crystal & symmetry & system & theory & remark & result \\
\hline
orthorhombic W2C (101) deposited on hexagonal MoSe2 (0001) & - & - & ML-r2SCAN+rVV10 with HSE06 band edges & this method failed a lab check & n-type barrier height 0.6 eV \\
CuAlSi2As4 & I-4 & temperature: 300 & ML-r2SCAN+rVV10 & - & Tr(κL)/3 of the isotopically pure material at 300 K (BTE, r2SCAN functional) 31 W m⁻¹ K⁻¹ \\
Cd (0001) deposited on HfGeO4 (112) (scheelite type) & - & - & ML-r2SCAN+rVV10 & this method failed a lab check & W_sep 1.2 J/m² \\
Fr4Np2PtI13Br3 & P1 & - & ML-r2SCAN+rVV10 & - & predicted band gap 0.8 eV \\
a-As30Ge4Te66 & - & - & ML-r2SCAN+D3 & a learned potential made the glass & per-atom formation energy 0.1 eV atom⁻¹ \\
MgZn2Se3 & Cc & Se on the Mg site (Se_Mg) & ML-DD-RSH-CAM & further charges may be stable & acceptor level (0/-) above Ev 2.4 eV \\
BSb3O6 & P-1 & - & ML-HSEsol & - & predicted band gap 3.9 eV \\
SrTl2O4 & Pmmn & 300 K & ML-r2SCAN+U & - & lattice thermal conductivity κl in the absence of isotopic disorder 3 W m⁻¹ K⁻¹ \\
Pt2Ga3GeTe12 & P2/m & - & ML-r2SCAN+rVV10 & - & modulus of rigidity 20 GPa \\
NbTaIrSn & F-43m & - & ML-DFT-r2SCAN & - & plasma energy 3.6 eV \\
MgSnO4·H2O & C2/c & - & ML-DFT-r2SCAN & without LO-TO splitting & highest Γ-point phonon frequency 3642 cm-1 \\
Tc dissolved in Mo at 600 K & - & - & ML-DFT-r2SCAN & - & free energy change per solute atom on segregation from the bulk to grain boundaries -0.4 eV \\
Si1−xGex (x = 0.15625)/Si1−xSnx (x = 0.03125) heterojunction, (001) orientation, at the in-plane lattice constant of Si0.8125Ge0.1875 & - & - & ML-HSE06 with spin–orbit coupling & this method failed a lab check & Ec(Si0.96875Sn0.03125) - Ec(Si0.84375Ge0.15625) -0.1 eV \\
ZnMnSiO4 & P4_122 & 300 K & ML-r2SCAN+U & - & lattice thermal conductivity κl in the absence of isotopic disorder 7 W m⁻¹ K⁻¹ \\
P-421c Pd4S(100) on I41/amd TiO2(101) & - & - & ML-r2SCAN+rVV10 with HSE06 band edges & this method failed a lab check & n-type barrier height 0.3 eV \\
amorphous As56Al36Ca8 oxynitride with 18% N & - & - & ML-DFT-r2SCAN & a learned potential made the glass & predicted energy gap including band tails 2.9 eV \\
Rh2PdSn4 & R-3m & (0001) surface & ML-DFT-r2SCAN & - & surface energy σ 1.0 J/m² \\
SrNdGaGeO6(101) surface & P2_1 & - & ML-DFT-r2SCAN & - & surface energy σ 1.3 J/m² \\
Ba3Nb4VN2O10 & Fm-3m & - & ML-r2SCAN+rVV10 & - & predicted band gap 0.0 eV \\
P63/mmc Ti2InN(0001) on Pm-3m KNiF3(110) & - & - & ML-r2SCAN+rVV10 with HSE06 band edges & this method failed a lab check & n-type barrier height 2.0 eV \\
Ta2B2As & R-3m & - & ML-DFT-r2SCAN & - & heat of formation -0.6 eV atom⁻¹ \\
Tb5Zn2 & P6_3cm & - & ML-DFT-PBEsol & - & heat of formation -0.2 eV atom⁻¹ \\
GdThSb2 & R-3m & - & ML-r2SCAN+rVV10 & - & K0 73 GPa \\
amorphous PrO1.29N0.14 deposited on GaN & - & - & ML-r2SCAN with hybrid band edges & a learned potential made the glass; this method failed a lab check; 4f levels left out & electron tunneling barrier 1.0 eV \\